# Learned estimates of DFT results for possibly hypothetical materials (not calculations)

According to ML-r²SCAN with HSE06 band edges, the ReB$_{2}$–BAs (001) interface (remark: this method failed a lab check) has a hole barrier of 0.58 eV. According to ML-r²SCAN with HSE06 band edges, the RuSb–c-BN (001) interface (remark: this method failed a lab check) has a hole barrier of 2.39 eV. At the ML-r²SCAN with HSE06 band edges level, the Ca–4H-SiC (0001) interface (remark: this method failed a lab check) shows a hole barrier of 1.91 eV. At the ML-r²SCAN with HSE06 band edges level, La2Ni3 on β-Ga2O3(010) (remark: this method failed a lab check) shows a hole barrier of 4.17 eV. At the ML-r²SCAN with HSE06 band edges level, the NiGe–c-BN (110) interface (remark: this method failed a lab check) shows a hole barrier of 3.05 eV. At the ML-r²SCAN with HSE06 band edges level, CoAl on Ga2AsSb(110) (remark: this method failed a lab check) shows a hole barrier of 0.38 eV. At the ML-r²SCAN with HSE06 band edges level, ZrGa2 on c-BN(001) (remark: this method failed a lab check) shows a hole barrier of 2.70 eV. According to ML-r²SCAN with HSE06 band edges, the Fe$_{2}$B–Si (001) interface, with C segregation (remark: this method failed a lab check) has a hole barrier of 0.55 eV. According to ML-r²SCAN with HSE06 band edges, the Ni$_{3}$Si–AlGaN$_{2}$ (0001) interface (remark: this method failed a lab check) has a hole barrier of 2.08 eV. At the ML-r²SCAN with HSE06 band edges level, the TiFe$_{2}$–H-terminated diamond (110) interface (remark: this method failed a lab check) shows a hole barrier of 0.59 eV. At the ML-r²SCAN with HSE06 band edges level, the ScNi–Cd$_{2}$SeTe (001) interface (remark: this method failed a lab check) shows a hole barrier of 1.33 eV. According to ML-r²SCAN with HSE06 band edges, the Ti$_{3}$Sb–diamond (111) interface (remark: this method failed a lab check) has a hole barrier of 1.40 eV. At the ML-r²SCAN with HSE06 band edges level, VPd3 on Si(001) (remark: this method failed a lab check) shows a hole barrier of 0.50 eV. According to ML-r²SCAN with HSE06 band edges, the NbPd$_{3}$–Si (111) interface (remark: this method failed a lab check) has a hole barrier of 0.51 eV. At the ML-r²SCAN with HSE06 band edges level, the Zr$_{3}$Si$_{2}$–Ge (001) interface (remark: this method failed a lab check) shows a hole barrier of 0.20 eV. At the ML-r²SCAN with HSE06 band edges level, the V$_{2}$Ga$_{5}$–InGaP$_{2}$ (001) interface (remark: this method failed a lab check) shows a hole barrier of 0.91 eV. According to ML-r²SCAN with HSE06 band edges, the Nb$_{5}$Si$_{3}$–BeTe (001) interface (remark: this method failed a lab check) has a hole barrier of 0.59 eV. According to ML-r²SCAN with HSE06 band edges, the MgAg–diamond (001) interface (remark: this method failed a lab check) has a hole barrier of 0.87 eV. According to ML-r²SCAN with HSE06 band edges, ZrPt3 on AlAs(110) (remark: this method failed a lab check) has a hole barrier of 1.17 eV. At the ML-r²SCAN with HSE06 band edges level, Au2Ga on Si(110) (remark: this method failed a lab check) shows a hole barrier of 0.34 eV. At the ML-r²SCAN with HSE06 band edges level, the VAu$_{2}$–AlGaN$_{2}$ (000-1) interface (remark: this method failed a lab check) shows a hole barrier of 1.93 eV. At the ML-r²SCAN with HSE06 band edges level, Be4B on InAlP2(110) (remark: this method failed a lab check) shows a hole barrier of 1.40 eV. According to ML-r²SCAN with HSE06 band edges, the Nb$_{3}$Pt–Si (001) interface (remark: this method failed a lab check) has a hole barrier of 0.71 eV. At the ML-r²SCAN with HSE06 band edges level, YB12 on Si(001), with segregated Er (remark: this method failed a lab check; 4f levels left out) shows a hole barrier of 0.85 eV.